# Estimates from a network trained on simulations for possibly hypothetical materials (not calculations)

zinc titanium oxide (Zn6TiO8) (Fm-3m, no. 225) | ML-PBEsol | electronic permittivity 5.4
K2Sb4O11 (P4_1, no. 76) | ML-r2SCAN and HSE06 | electronic permittivity 3.2
tin molybdenum oxide (SnMoO4) (C2/m, no. 12) | ML-r2SCAN+U and HSE06 | electronic permittivity 5.7
actinium mercury oxide (AcHgO2) (R-3m, no. 166) | ML-r2SCAN0 | electronic permittivity 3.8
Y4PBr4NCl2 (Cc, no. 9) | ML-r2SCAN and r2SCAN+rVV10 | electronic permittivity 4.6
V2Re2H21C11N13 (P2_1/m, no. 11) | ML-r²SCAN | electronic permittivity 3.2
Tl3GeBiF12 (Cm) | ML-HSE06 | electronic permittivity 2.7
Cd3CoCu6SbPt4O18 (P1, no. 1) | ML-r2SCAN+U and HSE06 | electronic permittivity 6.1
Rb2P2Rh6Se9S2 (P2_1, no. 4) | ML-r²SCAN | electronic permittivity by r2SCAN 11
Ba2O5Se (P2_1/c, no. 14) | ML-HSE06, on the structure from r2SCAN | electronic permittivity in HSE06 3.0
calcium iron vanadium oxide (Ca3Fe4V6O24) (P-1, no. 2) | ML-HSE06 | electronic permittivity 4.1
indium tin fluoride (InSnF7) (C2, no. 5) | ML-r2SCAN0 | electronic permittivity 2.2
Mg2LiBaRbSb2O10 (P-1, no. 2) | ML-r²SCAN | electronic permittivity 3.1
ordered SrTe0.75S0.25 (P2/c, no. 13) | ML-HSE06 | electronic permittivity 5.1
MgCdTe2 (Amm2) | ML-HSE06 | electronic permittivity 5.9
potassium protactinium tin oxide (K5Pa3Sn2O12) (I4_1/amd, no. 141) | ML-r²SCAN | electronic permittivity by r2SCAN 3.9
MgV2O6 (C2/c) | ML-r²SCAN | electronic permittivity by r2SCAN 3.6
ordered Mg0.5Zn0.5GeO3 (C2/c, no. 15) | ML-HSE06, on the structure from r2SCAN+U | electronic permittivity 3.3
zinc tin oxide (Zn6SnO8) (P1, no. 1) | ML-r²SCAN | electronic permittivity 4.2
Al2Y2SO9 (P4_2mc, no. 105) | ML-r²SCAN | electronic permittivity 3.4
bismuth magnesium platinum oxide (Bi2MgPtO6) (P2_1/c, no. 14) | ML-r²SCAN | electronic permittivity 6.7
barium aluminum oxide (P2_1/c, no. 14) | ML-r2SCAN+U and HSE06 | electronic permittivity 2.8
KSi2P3 (C2/c, no. 15) | ML-r2SCAN and r2SCAN+rVV10 | electronic permittivity 7.6
NaCuSe2 (Pnnm) | ML-HSE06 | electronic permittivity 9
WV4TiSr2O16 (P2_1/c, no. 14) | ML-HSE06 | electronic permittivity 4.3
iron vanadium oxide (FeV2O6) (C2/m, no. 12) | ML-r2SCAN+U and HSE06 | electronic permittivity 5.2
Rb2SbAs3O3F9 (Cm, no. 8) | ML-r²SCAN | electronic permittivity 2.4
strontium niobium oxide (Sr6Nb2O11) (P1, no. 1) | ML-HSE06 | electronic permittivity 3.6
CdZr4Y2Na4Te14 (I-42m, no. 121) | ML-r²SCAN | electronic permittivity by r2SCAN 10
lanthanum iron molybdenum oxide (La2FeMoO6) (P2_1/c, no. 14) | ML-HSE06 | electronic permittivity 5.8
Ba(BrO3)2 (R-3c) | ML-r2SCANh | electronic permittivity 2.8
ordered Ba0.125Sr0.875Te0.125S0.875 (Pna2_1, no. 33) | ML-HSE06 | electronic permittivity 4.4